Predictions of a model fitted to DFT for possibly hypothetical materials (not simulated directly).

[ML-r2SCAN+rVV10] tetragonal CaO2 (001)/cubic In2O3 (100) interface (remark: this method failed a lab check): work of separation = 1.04 J/m^2